Surrogate-model predictions for real and hypothetical materials:

ML-r²SCAN predicts that Hf2Zr6Ti3Nb (space group Amm2) has a shear modulus G of 37 GPa.
ML-r²SCAN predicts that KCaHF2 (space group Pnma) has a shear modulus G of 23 GPa.
ML-r²SCAN predicts that trigonal V₄NiAuC₂ (space group P3, trigonal) has a shear modulus G of 99 GPa.
ML-r²SCAN predicts that tetragonal CsAgAsSe₄ (space group P4mm, tetragonal) has a shear modulus G of 6 GPa.
ML-r²SCAN gives orthorhombic TaReCo (space group Imma, orthorhombic) a shear modulus G of 110 GPa.
ML-r²SCAN gives monoclinic MnCa₃Se₄O₁₆ (space group P2, monoclinic) a shear modulus G of 25 GPa.
ML-r²SCAN gives rhombohedral Ba₄Sc₉Nb₂WO₂₄ (space group R3m, rhombohedral) a shear modulus G of 69 GPa.
ML-GGA-PBEsol predicts that InGaS2 (space group P21/m) has a shear modulus G of 17 GPa.